A machine-learned model estimated all of the following values to approximate the stated functional; they are not calculations or measurements. Some random noise has been added.

For the relaxed work of separation (cost per unit area of detaching the film, with the impurity on the more favourable face) of the Sn (100)/Ni2Si (210) interface with 12.9 atoms/nm² of H (remark: this method has passed no lab check, and failed one on pairs that react), surrogate r2SCAN+rVV10 yields 0.8 J m-2.
For a system consisting of substitutional As at the buried interface of ZrGe2-covered Ge (001) (remark: an idealized interface), the surrogate r²SCAN dopant segregation energy (best interface site relative to the semiconductor interior, negative if the interface is preferred) is about -1.3 eV.
In the case of the defect in Si made by adding interstitial Co to a vacancy decorated with three In on adjacent substitutional sites (remark: all defects neutral), the interstitial trapping energy from surrogate HSE is 1.74 eV.
Surrogate HSE binding energy for neutral defects (isolated defects minus complex) for N on Ge's site next to interstitial B in diamond-cubic Ge (Fd-3m): 3.9 eV.
Estimated binding energy E_b (isolated defects minus complex) for neutral defects for Cr on the Al site adjacent to a Nb interstitial defect (Cr_Al–Nb_i) in alpha-alumina (R-3c, No. 167) (surrogate HSE): 4.48 eV.
The surrogate r²SCAN functional places the segregation energy (negative when the best interface site is more stable than a site inside the semiconductor) for one B atom in place of a host Si atom at the interface that Si (111) forms with Nb6C5 (remark: an idealized interface) at about -1.2 eV.
For a system consisting of the a-Lu0.8Ti0.2O1.6/Si (001) interface with an interstitial Ru atom (remark: an idealized interface; a learned potential made the glass), the surrogate r²SCAN bulk-to-interface segregation energy is -0.3 eV.
For a system consisting of the O-Na pair (O_i–Na_i) in germanium, the surrogate HSE binding energy (positive if they attract) (between neutral defects) is about 0.9 eV.
Based on surrogate HSE, the pairing energy for neutral pair from neutral constituents (positive = bound) for a defect pair of substitutional boron on the silicon site and a lithium interstitial (B_Si–Li_i) in zinc-blende Si0.5Ge0.5 (F-43m, No. 216, chemically ordered alloy) is estimated at 1.5 eV.
For the binding energy (positive if they attract) (between neutral defects) for a complex of a molybdenum interstitial and an oxygen interstitial in diamond-cubic germanium (No. 227), the surrogate HSE value is about 0.8 eV.
For the relaxed adhesion energy (work per area to split the interface, minimized over which surface keeps the impurity) for the interface between Au (001) and SnO2 (100) containing 0.82 ML of S (remark: not checked against measurements), the surrogate r²SCAN value is 0.04 J m-2.
The surrogate r²SCAN number for the film-substrate work of separation (including relaxation, with the impurity remaining on the surface where it is more stable) of Pb (001) bonded to NiSi (111) with 10.6 N atoms per square nanometre in between (remark: not checked against measurements) is 0.57 J m-2.
What does surrogate r²SCAN give for the solute segregation energy (energy with the dopant at its preferred interface site less that with it in the semiconductor) of one vanadium atom in an interstitial position located at the Si (001)/a-Al0.6Ti0.4O1.7 boundary (remark: an idealized interface; a learned potential made the glass)? -0.5 eV.
Method: surrogate r²SCAN; property: segregation energy (minimum dopant energy over interface sites minus its energy within the semiconductor); structure: substitutional N on the Si site sitting between the GdSi film and the SiGe (001) surface (remark: an idealized interface); value: about -5.7 eV.
If surrogate HSE is used for the S2NV cluster in diamond cubic elemental silicon, the resulting total binding energy (neutral cluster relative to all its separate neutral parts, positive if bound) is 8.0 eV.
Q: What is the surrogate HSE binding energy of the complex for neutral defects (positive means attraction) for a nearest-neighbor Vac_B–Pd_B pair in cubic boron arsenide? A: 3.1 eV.
